Surrogate-model predictions

Ge, substitutional F next to substitutional Sb
functional: ML-HSE06
association energy ((F_{Ge}–Sb_{Ge})^{+2} from F_{Ge}^{+1} + Sb_{Ge}^{+1}, positive if bound): 0.75 eV

ZnSe, Sb on the Zn site next to the Se vacancy
functional: estimated HSE06
association energy (neutral pair from neutral constituents, positive if bound): 0.63 eV

4H-SiC, S on the C site next to vanadium on the C site
functional: ML-HSE06
remark: shallow levels aren't counted
charge-state transition level (+1/+2) under the CBM: 1.4 eV

ZnTe, Fe_{i} diffusion, +1 charge state
functional: ML-estimated r2SCAN
migration barrier: 0.3 eV

α-Al2O3 (R-3c), Ta on the Al site next to Ti on the Al site
functional: ML-estimated HSE06
association energy ((Ta_{Al}–Ti_{Al})^{-1} from Ta_{Al}^{0} + Ti_{Al}^{-1}, positive if bound): 0.96 eV

cubic CaF2, Sn on the Ca site next to a vanadium interstitial defect
functional: surrogate HSE06
remark: shallow levels aren't counted
charge-state transition level (−3/−2) referenced to the VBM: 9.05 eV

bixbyite In2O3, Be on the In site next to Zr on the In site
functional: surrogate HSE06
remark: shallow levels aren't counted
charge-state transition level (+1/+2) referenced to the VBM: 0.59 eV

GaN, Y on the Ga site next to a F interstitial defect
functional: surrogate HSE06
remark: shallow levels aren't counted
charge-state transition level (0/+1) referenced to the VBM: 0.62 eV

2H-WSe2 (P63/mmc), La on the W site next to Ti on the W site
functional: surrogate HSE06
remark: shallow levels aren't counted
charge-state transition level (−3/−2) referenced to the VBM: 1.33 eV

baddeleyite-type HfO2, B on the Hf site next to Si on the Hf site
functional: ML-predicted HSE06
remark: shallow levels aren't counted
charge-state transition level (−3/−1) referenced to the VBM: 5.04 eV

InP, Al on the In site next to Sr on the In site
functional: ML-HSE06
association energy ((Al_{In}–Sr_{In})^{+1} from Al_{In}^{0} + Sr_{In}^{+1}, positive if bound): 0.19 eV

monoclinic ZrO2, As on the Zr site next to F on the O site
functional: ML-predicted HSE06
association energy (n-type limit, EF = Ec, positive if bound): 0.84 eV

A-type La2O3, Mn on the La site next to W on the La site
functional: ML-predicted HSE06
remark: shallow levels aren't counted
charge-state transition level (+3/+4) referenced to the VBM: 1.24 eV

h-BN (P63/mmc), Sn on the B site next to Sn on the B site
functional: ML-predicted HSE06
association energy ((Sn_{B}–Sn_{B})^{0} from Sn_{B}^{-1} + Sn_{B}^{+1}, positive if bound): 1.26 eV

β-Ga2O3, Nb on the Ga site next to a Li interstitial defect
functional: ML-predicted HSE06
remark: shallow levels aren't counted
charge-state transition level (+1/+2) referenced to the VBM: 3.15 eV

zinc-blende SiGe, Ag on the Si site next to Ga on the Si site, ordered arrangement of the alloy atoms
functional: surrogate HSE06
remark: shallow levels aren't counted
charge-state transition level (−2/−1) under the CBM: 0.42 eV